# Predictions of a model fitted to DFT for real and hypothetical materials (not simulated directly)

BiScO3/LaSc0.25Lu0.75O3 heterojunction, (001) orientation, at the in-plane lattice constant of BiScO3 by an ML model of a dielectric-dependent hybrid + spin-orbit coupling (remark: this method failed a lab check) => conduction band offset (second layer relative to the first layer) 2.56 eV
YScO3/PbZr0.5Hf0.5O3 heterojunction, (001) orientation, at the in-plane lattice constant of PbSnO3 by an ML model of a dielectric-dependent hybrid + spin-orbit coupling (remark: this method failed a lab check) => conduction band offset (second layer relative to the first layer) -2.24 eV
PbHfO3/KNbO3 heterojunction, (001) orientation, at the in-plane lattice constant of KTa0.25Nb0.75O3 by an ML model of a dielectric-dependent hybrid + spin-orbit coupling (remark: this method failed a lab check) => conduction band offset (second layer relative to the first layer) -0.88 eV
β-(In0.125Ga0.875)2O3/β-(In0.25Ga0.75)2O3 heterojunction, (−201) orientation, at the in-plane lattice constant of β-Sc2O3 by an ML model of a dielectric-dependent hybrid + spin-orbit coupling (remark: this method failed a lab check) => conduction band offset (second layer relative to the first layer) -0.15 eV
LaAlO3/BiAl0.75Sc0.25O3 heterojunction, (001) orientation, at the in-plane lattice constant of BiAl0.75Sc0.25O3 by an ML model of a dielectric-dependent hybrid + spin-orbit coupling (remark: this method failed a lab check) => conduction band offset (second layer relative to the first layer) -1.38 eV
PbZr0.25Ti0.75O3/SrSnO3 heterojunction, (001) orientation, at the in-plane lattice constant of GdScO3 by an ML model of a dielectric-dependent hybrid + spin-orbit coupling (remark: this method failed a lab check) => conduction band offset (second layer relative to the first layer) 0.39 eV
K0.5Na0.5TaO3/Sr0.5Pb0.5Sn0.75Ti0.25O3 on KTaO3(001) by an ML model of a dielectric-dependent hybrid + spin-orbit coupling (remark: this method failed a lab check) => conduction band offset (second layer relative to the first layer) 0.94 eV
β-Al0.25In0.25Ga1.5O3/β-(Al0.75In0.25)2O3 heterojunction, (001) orientation, at the in-plane lattice constant of β-Al0.5Ga1.5O3 by an ML model of a dielectric-dependent hybrid + spin-orbit coupling (remark: this method failed a lab check) => conduction band offset (second layer relative to the first layer) 0.78 eV